Learned estimates of DFT results (not simulated directly).

YVO4 in I41/a, Mg(Y), in the growth limit that most favours this defect / ML-r2SCAN with HSE06 band edges (remark: further charges may be stable) / formation energy with Fermi level in mid gap: 1.22 eV
Lu2Hf2O7 in C2/m, Ni(i) / an ML model of the study of a defect (r2SCAN, against HSE06's band edges) (remark: further charges may be stable) / defect's formation energy in mid-gap, under the growth that favours it: 1.63 eV
t-HfO2, Rh(Hf), in the growth limit that most favours this defect / ML-r2SCAN with HSE06 band edges (remark: further charges may be stable) / formation energy with Fermi level in mid gap: 0.79 eV
MgZn2Be3Te6 in Pna21, Zn(Mg), in the growth limit that most favours this defect / ML-r2SCAN with HSE06 band edges (remark: further charges may be stable) / formation energy with Fermi level in mid gap: -0.11 eV
Ba3(BO3)P in P63/mmc, Ru(P), in the growth limit that most favours this defect / ML-r2SCAN with HSE06 band edges (remark: further charges may be stable) / formation energy with Fermi level in mid gap: 2.45 eV
BaCu2GeS4 in P3121, Y(Ba), in the growth limit that most favours this defect / ML-r2SCAN with HSE06 band edges (remark: further charges may be stable) / formation energy with Fermi level in mid gap: 1.35 eV
La2O3 in Ia-3, Cl(O), in the growth limit that most favours this defect / ML-r2SCAN with HSE06 band edges (remark: further charges may be stable) / formation energy with Fermi level in mid gap: -0.15 eV
NaInSeS in Cc, N(i), in the growth limit that most favours this defect / ML-r2SCAN+rVV10 with HSE06 band edges (remark: further charges may be stable) / formation energy with Fermi level in mid gap: 3.83 eV